Predictions of a model fitted to DFT for known or invented materials (not calculations).

| Compound | Space group | Case | Theory | Remark | Result |
|---|---|---|---|---|---|
| FrSc3O5 | P2_1/m | - | ML-r²SCAN | - | heat of formation -3.42 eV per atom |
| Ca6PtS5 | C2/m | - | ML-r2SCAN+rVV10 | - | mh 1.61 m₀ |
| Zn4SSe3 | R3m | - | ML-r2SCAN+rVV10 | without LO-TO splitting | maximum zone-center phonon frequency (no LO-TO splitting) 309 1/cm |
| Sc4Fe2MoO15 | F-43m | - | ML-r2SCAN+U+rVV10 | - | K0 156 GPa |
| Cu4RhSn | F-43m | - | ML-r2SCAN, quasi-harmonic to first order | - | mean linear thermal expansion coefficient at 300 K from r2SCAN 16.2 ×10⁻⁶ K⁻¹ |
| CsRbTl2Te4 | I422 | V_Rb, under the most favorable growth conditions for the defect | ML-r2SCAN+rVV10 with HSE06 band edges | further charges may be stable | defect formation energy E^f for a mid-gap Fermi level 0.79 eV |
| ThMg6Te3H4Ir2O24 | P31c | - | ML-r²SCAN | - | mh 8.9 m₀ |
| P42/mnm MgF2(101) on C2/m AlWO4(20-1) | - | - | ML-r2SCAN+rVV10 | this method failed a lab check | separation work 0.81 J m-2 |
| CsTh2As2P(01-12) surface | P-3m1 | from the bulk band edges | ML-r²SCAN | - | ionisation energy 4.01 eV |
| monolayer Sb2Te3 on As(0001) | - | - | ML-r2SCAN+rVV10 | - | ideal work of separation (unrelaxed) 0.29 J m-2 |
| cubic HoRh (111)/rhombohedral Bi2Se3 (0001) | - | - | ML-r2SCAN+rVV10 with HSE06 band edges | this method failed a lab check; 4f levels left out | Ec − EF at the interface -0.60 eV |
| BaSrMgWO6 | Fddd | - | ML-r2SCANh | - | electronic contribution to the dielectric constant 4.00 |
| strontium tungsten oxide (SrWO4) | I4_1/a | - | ML-r²SCAN | - | mean κ_lat at 300 K with no phonon–isotope scattering (r2SCAN phonon BTE) 3.3 W m-1 K-1 |
| Cs2MoO3(O2) | P1 | - | ML-r²SCAN | - | heat of formation -1.93 eV per atom |
| Ti4Co5In(001) surface | P4/mmm | - | ML-r²SCAN | - | surface energy σ 1.75 J m-2 |
| MgCrY3Se8 | R3m | - | ML-r²SCAN | - | bare plasma frequency ωpl 1.30 eV |
| tetragonal CdZnTe2 (100) [zincblende (110)]/monoclinic La2SiO5 (100) heterojunction | - | - | ML-r2SCAN+rVV10 with HSE06 band edges | - | valence band offset Ev(CdZnTe2) − Ev(La2SiO5) 2.48 eV |
| CoSb2-type iridium dinitride | - | Si_i | an ML model of the study of a defect (r2SCAN, against HSE06's band edges) | further charges may be stable | ΔHf of the defect at EF = E_VBM + Eg/2 in its most favorable growth limit 8.50 eV |
| NiAl (110)/1L-GeS | - | - | ML-r2SCAN+rVV10 | - | ideal work of separation (unrelaxed) 1.31 J m-2 |
| Gd deposited on InGaAs2 (001) | - | - | ML-r²SCAN | - | interfacial energy -3.67 J m-2 |
| ZnCd3Pt6O16 | Fmm2 | - | ML-r2SCAN+U | - | K0 162 GPa |
| GdSi deposited on ZnSe (001) | - | - | ML-r²SCAN | - | interfacial energy -0.98 J m-2 |
| CsTa(AsO4)2 | C2/m | - | ML-r²SCAN | - | static k value 11.3 |
| tetragonal PaAs2 (001) with a cubic ZnSe (110) overlayer | - | - | ML-r2SCAN+rVV10 | this method failed a lab check | separation work 0.51 J m-2 |
| tetragonal AcOBr (001) with a hexagonal NbN (10-10) overlayer | - | - | ML-r2SCAN+rVV10 | this method failed a lab check | separation work 0.26 J m-2 |
| NaPF6 | Cc | - | ML-r²SCAN | - | shear elastic modulus 8.8 GPa |
| Hf5Bi3C2N12O8 | Pm | Ni_Hf | ML-r2SCAN with HSE06 band edges | further charges may be stable | ε(+/0) − Ev 0.16 eV |
| TaNi3 | I4/mmm | Ni and Ta on each other's sites, charge: 0 | ML-r²SCAN | - | energy required to interchange two atoms on nearby lattice sites 2.79 eV |
| AlHfSiON glass (20.3 at.% Al, 12.2 at.% Hf, 8.1 at.% Si, 36.2 at.% O and 23.2 at.% N) | - | - | ML-r²SCAN | a learned potential made the glass | ε(0) 12.5 |
| Ti2VSi2(211) surface | P4/mbm | - | ML-r²SCAN | - | electron work function 4.21 eV |
| KTi3O4N3 | C2/m | H_i | ML-r2SCAN with HSE06 band edges | further charges may be stable | ε(+/0) − Ev 2.29 eV |
| C16H32N4O8S2 | P-1 | - | ML-r2SCAN+rVV10 | - | mh 11.0 m₀ |